Machine-learning estimates, not calculations

[estimated HSE06] hexagonal La2O3, C_O-N_i pair (remark: shallow levels aren't counted): charge transition level (+1/0) below the conduction band minimum = 1.86 eV
[ML-predicted HSE06] rutile SnO2, Re substituting for Sn next to an interstitial Cu atom: neutral-state association energy = 0.3 eV
[ML-predicted HSE06] zinc-blende ZnS, -2 state of vacancy-mediated Ti_Zn (V_Zn partner): long-range migration barrier = 1.52 eV
[ML-HSE06] 4H-SiC (P63mc), Al on Si's site next to interstitial K: energy lowering upon pairing, Al_Si(-1) + K_i(+1) → Al_Si–K_i(0) = 0.66 eV